Output of a DFT surrogate for real and hypothetical materials

Task: estimate the ML-r2SCAN meta-GGA result for TaFCuNb [#216].
Answer: magnetic energy difference ΔE = E_other − EFM (lowest-energy other order) 2 meV per magnetic atom